Rough figures, taken from calculations and perturbed at random.

For Te-doped Ni at 800 K, we find the approximate r2SCAN solute segregation energy at the strongest trapping site to be -1.21 eV.
The predicted solute segregation energy at the strongest trapping site for C solute in hcp Co at 500 K, using approximate r2SCAN, is -0.74 eV.
In this work, the solute segregation energy at the strongest trapping site for P in Cu at 500 K at the approximate r2SCAN level is about -1.0 eV.
In approximate r2SCAN, the solute segregation energy at the strongest trapping site associated with Cl in Ag at 900 K is about -0.7 eV.
The approximate r2SCAN data give the solute segregation energy at the strongest trapping site for Ta-doped Ir at 650 K as -0.54 eV.
Q: What is the approximate r2SCAN solute segregation energy at the strongest trapping site for Mg-doped Pt at 500 K? A: about -0.12 eV.
Approximate r2SCAN puts the solute segregation energy at the strongest trapping site for Ba in Al at 450 K at -3.4 eV.
Density functional theory with approximate r2SCAN puts the solute segregation energy at the strongest trapping site for Cl-doped Ag at 900 K at -0.76 eV.
If you need the solute segregation energy at the strongest trapping site for Pd in Mo at 900 K, approximate r2SCAN gives -1.65 eV.
The table lists the approximate r2SCAN solute segregation energy at the strongest trapping site for N-doped Ru at 400 K as -2.24 eV.
With the approximate r2SCAN functional, the solute segregation energy at the strongest trapping site for Ge-doped Ru at 800 K works out to about -0.8 eV.
With approximate r2SCAN, the solute segregation energy at the strongest trapping site for Rh-doped Ag at 900 K is -0.34 eV.
At the approximate r2SCAN level, the solute segregation energy at the strongest trapping site for Cu-doped Au at 400 K is 0.1 eV.
